Surrogate-model predictions

ML-r²SCAN+rVV10 predicts that Im-3m Li(110) on P63/mmc Zr2InN(0001) has a work of separation (WoS) of 2 J/m².
ML-r²SCAN+rVV10 gives a film of rhombohedral RbHoS2(10-14) on 2H-AgAlO2(10-10) a work of separation (WoS) of 0.71 J/m².
ML-r²SCAN+rVV10 predicts that a film of Sr(111) on C(001) (diamond type) (remark: this method failed its lab check) has an interfacial cleavage energy of 1.99 J/m².
ML-r²SCAN+rVV10 gives Im-3m V(110) on Fm-3m Rb2PbCl6(110) (remark: this method failed a lab check: work of separation) a work of separation (WoS) of 2.74 J/m².